Estimated by a model fitted to DFT

Q: What does surrogate HSE06 give for a nearest-neighbor pair of a Fe_i interstitial and Fe substituting for Al in α-Al2O3 (remark: shallow levels aren't counted)?
A: The 0/-1 ionization level above the VBM is 5.49 eV.

Q: What does ML-estimated HSE06 give for the S_C-V_C pair in charge state 0 in SiC (3C)?
A: The rate-limiting migration barrier is 4.19 eV.